{"formula": "Al2GeS", "sg": "Pna21", "xc": "ML-G0W0 with spin-orbit coupling", "predicted band gap [eV]": 2.2}
{"formula": "Ni4In2La3O13", "sg": "P4/nmm, no. 129", "xc": "ML-HSE06", "predicted band gap [eV]": 0.0}
{"formula": "BaB2Se6", "sg": "Cmce, no. 64", "xc": "ML-HSE06", "predicted band gap [eV]": 2.7}
{"formula": "BPI3Br3", "sg": "Pnma, no. 62", "xc": "ML-HSE06", "predicted band gap [eV]": 2.8}